Estimates, from a fitted model

For each compound: ML-estimated band gap [electron-volts]; ML-estimated melting point [K]; ML-estimated elastic modulus [GPa]; ML-estimated bulk modulus [GPa]; ML-estimated room-temperature thermal conductivity [W/(m K)]
CsMoV0.12P1.88HO9, 2.44, 920, 46.9, 27.3, 1.76
La$_{3.75}$Ga$_{0.25}$CoSb$_{2}$S$_{10}$ (Pbcm, no. 57), 1.05, 1400, 69, 61, 0.91
CuRh$_{0.92}$Sc$_{0.08}$SnS$_{4}$, 0.93, 1300, 91, 90, 2.02
ZnIn$_{0.9}$Bi$_{0.1}$GaSe$_{4}$, 2.10, 1300, 56, 40.5, 1.98
TlSn2Br5 (I4/mcm), 3.04, 560, 22.1, 17.7, 0.399
ZnRbAs, 1.16, 1200, 57, 34.8, 3.17
Cd2InAgS4, 1.87, 1300, 44.8, 55, 2.00
KGeAs, 0.88, 920, 48.4, 35.7, 2.20
CdS$_{0.16}$Te$_{0.84}$ (F$\bar{4}$3m, no. 216), 1.46, 1300, 39.9, 44.9, 1.97
ErNa$_{3}$O$_{9}$Sn$_{3}$, 4.02, 1700, 165, 130, 2.81
Zr$_{1.81}$Nb$_{0.05}$CuS$_{4}$, 1.10, 1600, 79, 94, 1.92
Rb3V2SbSe11, 1.22, 830, 21.8, 17.4, 0.56
Rb$_{2}$PdBr$_{4}$ (rubidium tetrabromopalladate), 1.78, 740, 16.0, 12.1, 0.95
NdGa$_{3}$Pb$_{2}$O$_{8}$, 3.53, 1500, 90, 76, 1.76
KAsSe$_{6}$, 1.83, 630, 20.3, 14.2, 0.72
Cu$_{2.07}$Mg$_{1.06}$Ge$_{0.774}$Sn$_{0.086}$Si$_{0.1}$Se$_{4}$, 1.64, 1100, 61, 62, 1.68